Surrogate-model predictions

At the ML-predicted r2SCAN+rVV10 level, a film of tetragonal BaHCl(001) on cubic Rb₂O(100) shows a work of separation of 0.2 J/m².
At the ML-predicted r2SCAN+rVV10 level, a film of cubic YbHg(100) on tetragonal ZnAl₂Se₄(001) (remark: this method failed a lab check: work of separation) shows a work of separation of 2.03 J/m².
According to ML-predicted r2SCAN+rVV10, a film of cubic TaC(100) on tetragonal Hf₅Te₄(110) has a work of separation of 1.39 J/m².
At the ML-predicted r2SCAN+rVV10 level, a film of orthorhombic VB(111) on tetragonal SrHBr(001) (remark: this method failed a lab check: work of separation) shows a work of separation of 0.43 J/m².
At the ML-predicted r2SCAN+rVV10 level, Pm-3m NiAl(110) on I-42d CuGaSe2(110) (remark: this method failed a lab check: work of separation) shows a work of separation of 1.13 J/m².
At the ML-predicted r2SCAN+rVV10 level, Ni(111) on Ti-ended Ti2SC(0001) (211 MAX structure) (remark: this method has passed no lab check, and failed one on pairs that react) shows a work of separation of 5.15 J/m².
According to ML-predicted r2SCAN+rVV10, a film of cubic NbO(100) on monoclinic TiO(201) has a work of separation of 3.04 J/m².
According to ML-predicted r2SCAN+rVV10, a film of cubic CoSi₂(110) on monoclinic Te₂O₅(001) (remark: this method failed a lab check: work of separation) has a work of separation of 1.58 J/m².
At the ML-predicted r2SCAN+rVV10 level, a film of tetragonal KInTe₂(100) on rhombohedral Sb₂Te₂Se(0001) shows a work of separation of 0.24 J/m².
According to ML-predicted r2SCAN+rVV10, P63/mmc Cd(10-11) on Fm-3m CaSe(100) (remark: this method failed a lab check: work of separation) has a work of separation of 0.52 J/m².
At the ML-predicted r2SCAN+rVV10 level, a film of tetragonal Zr₉S₂(101) on tetragonal InBi(102) shows a work of separation of 2.42 J/m².
According to ML-predicted r2SCAN+rVV10, a film of tetragonal Hf₅Te₄(110) on tetragonal NbRu(110) has a work of separation of 2.29 J/m².
According to ML-predicted r2SCAN+rVV10, Fd-3m ScNi2(111) on P3121 GeO2(10-11) (remark: this method failed a lab check: work of separation) has a work of separation of 3.2 J/m².
According to ML-predicted r2SCAN+rVV10, a film of tetragonal CoSn₂(100) on monoclinic V₂O₅(001) (remark: this method failed a lab check: work of separation) has a work of separation of 0.88 J/m².
According to ML-predicted r2SCAN+rVV10, a film of hexagonal Ti₂GaN(0001) on rhombohedral RbSmO₂(0001) (remark: this method failed a lab check: work of separation) has a work of separation of 0.45 J/m².
According to ML-predicted r2SCAN+rVV10, the YTaO₄(1̄11) (M′-fergusonite type)/Ca(001) interface (remark: this method failed a lab check: a work of adhesion's change between two substrates) has a work of separation of 1.13 J/m².
At the ML-predicted r2SCAN+rVV10 level, a film of cubic Rh(111) on orthorhombic NaMgF₃(010) (remark: this method failed a lab check: work of separation) shows a work of separation of 0.65 J/m².
According to ML-predicted r2SCAN+rVV10, a film of cubic Fe₃O₄(100) on rhombohedral KSmS₂(101̄4) (remark: this method failed a lab check: work of separation) has a work of separation of 1.03 J/m².
According to ML-predicted r2SCAN+rVV10, the Al-terminated Ti₃AlC₂(0001) (312 MAX type)/Hf(0001) interface (remark: this method has passed no lab check, and failed one on pairs that react) has a work of separation of 3.63 J/m².
According to ML-predicted r2SCAN+rVV10, a film of orthorhombic Ag₃Sn(100) on cubic TmAu(111) has a work of separation of 2.15 J/m².
At the ML-predicted r2SCAN+rVV10 level, a film of cubic TbHg(100) on tetragonal V₃B₂(100) shows a work of separation of 3.69 J/m².
At the ML-predicted r2SCAN+rVV10 level, a film of cubic Fe(100) on orthorhombic Y₃Ge₅(011) shows a work of separation of 3.4 J/m².
According to ML-predicted r2SCAN+rVV10, a film of tetragonal Pt₂Si(100) on triclinic Nb₂Se₉(001) (remark: this method failed a lab check: work of separation) has a work of separation of 1.04 J/m².
At the ML-predicted r2SCAN+rVV10 level, R-3 MgPSe3(0001) on Fm-3m Li2Se(111) shows a work of separation of 0.25 J/m².
According to ML-predicted r2SCAN+rVV10, Pm-3n Nb3Sn(100) on P4/nmm ThOTe(001) (remark: this method failed a lab check: work of separation) has a work of separation of 1.18 J/m².
At the ML-predicted r2SCAN+rVV10 level, a film of orthorhombic PtSi(011) on orthorhombic ScGe(111) shows a work of separation of 1.99 J/m².
At the ML-predicted r2SCAN+rVV10 level, Pbcn Mo2C(010) on I41/amd GdVO4(110) (remark: this method failed a lab check: work of separation) shows a work of separation of 1.93 J/m².
According to ML-predicted r2SCAN+rVV10, a film of cubic ZrC(100) on orthorhombic Cu₃Sn(100) has a work of separation of 2.03 J/m².
According to ML-predicted r2SCAN+rVV10, Fd-3m Ge(111) on P63mc CdS(0001)B has a work of separation of 1.36 J/m².
At the ML-predicted r2SCAN+rVV10 level, Pmmn RuB2(100) on Pmmn Cu3Al(021) shows a work of separation of 3.03 J/m².
According to ML-predicted r2SCAN+rVV10, a film of hexagonal CrSb(101̄0) on orthorhombic WTe₂(001) has a work of separation of 0.27 J/m².
According to ML-predicted r2SCAN+rVV10, a film of hexagonal Pm(0001) on hexagonal Hf(101̄1) has a work of separation of 2.67 J/m².